Estimates for ideal, clean interfaces

formula, functional, remark, result
3C-Ag(100) on top of orthorhombic FeB(001), estimated r2SCAN+rVV10, -, work of separation per unit area 2.3 J/m^2
chalcopyrite MgGeP2(001) on top of cubic GeTe(100), estimated r2SCAN+rVV10, -, work of separation per unit area 0.8 J/m^2
P-3m1 TiSe2(0001) on R-3m NaYS2(0001), estimated r2SCAN+rVV10, this method failed a lab check: work of separation, work of separation per unit area 0.3 J/m^2
cubic CaTe(100) on top of TiO2(100) [P42/mnm], estimated r2SCAN+rVV10, -, work of separation per unit area 0.8 J/m^2
tetragonal Ni2B(101) on top of TiO2(110) [P42/mnm], estimated r2SCAN+rVV10, this method failed a lab check: work of separation, work of separation per unit area 1.4 J/m^2
cubic MgAu(111) on top of zircon-type TaBO4(110), estimated r2SCAN+rVV10, this method failed a lab check: work of separation, work of separation per unit area 1.3 J/m^2
body-centered cubic V(100) on top of cubic BP(100), estimated r2SCAN+rVV10, this method failed a lab check: work of separation, work of separation per unit area 4.7 J/m^2
R-3 MgTiO3(10-14) on Fm-3m ZrO2(110), estimated r2SCAN+rVV10, -, work of separation per unit area 1.8 J/m^2
I4/mcm Ta2Ni(211) on R-3m RbHoSe2(10-14), estimated r2SCAN+rVV10, this method failed a lab check: work of separation, work of separation per unit area 1.6 J/m^2
Im-3m Cs(110) on I4/mmm Gd2BiO2(001), estimated r2SCAN+rVV10, -, work of separation per unit area 1.1 J/m^2
P-6m2 WC(11-20) on P-3m1 Ni2In3(10-10), estimated r2SCAN+rVV10, -, work of separation per unit area 3.4 J/m^2
Pmc21 AlInN2(100) [wurtzite (11-20)] on Immm K2PtS2(011), estimated r2SCAN+rVV10, -, work of separation per unit area 0.6 J/m^2
Fm-3m Na2Te(111) on P63/mmc BN(0001), estimated r2SCAN+rVV10, -, work of separation per unit area 0.2 J/m^2
hexagonal Co(0001) on top of orthorhombic Ti9Se2(010), estimated r2SCAN+rVV10, -, work of separation per unit area 3.2 J/m^2
P-3m1 Sc2C(01-11) on R-3m PtTe(0001), estimated r2SCAN+rVV10, -, work of separation per unit area 1.5 J/m^2
cubic TiW(100) [bcc (100)] on top of orthorhombic BaAu2P4(001), estimated r2SCAN+rVV10, this method failed a lab check: work of separation, work of separation per unit area 4.3 J/m^2
Fd-3m LuRh2(110) on Pm-3n W(100), estimated r2SCAN+rVV10, -, work of separation per unit area 5.1 J/m^2
Co2Si-type Ni2Ge(100) on top of cubic Fe(100), estimated r2SCAN+rVV10, -, work of separation per unit area 3.3 J/m^2
orthorhombic Ti3B4(001) on top of trigonal Ti6O(10-10), estimated r2SCAN+rVV10, -, work of separation per unit area 3.5 J/m^2
trigonal Pr2O2Se(0001) on top of cubic GaAs(111)A, estimated r2SCAN+rVV10, -, work of separation per unit area 1.3 J/m^2
trigonal Ag2F(01-11) on top of 3C-Ag(110), estimated r2SCAN+rVV10, -, work of separation per unit area 1.6 J/m^2
interface between Ir(111) and MoSi2(001), estimated r2SCAN+rVV10, "this method has passed no lab check, and failed one on pairs that react", interface separation energy 4.8 J/m^2
D019 Ti3Al(0001) on top of orthorhombic YSi(010), estimated r2SCAN+rVV10, -, work of separation per unit area 2.3 J/m^2
tetragonal Fe2B(101) on top of cubic V3Sb(100), estimated r2SCAN+rVV10, -, work of separation per unit area 4 J/m^2